| Crystal | Method | Remark | Formation energy per atom [eV per atom] |
|---|---|---|---|
| a-Si25Mg10.4Y6.2O35.6N22.8 | ML-r2SCAN meta-GGA | a learned potential made the glass | -2.29 |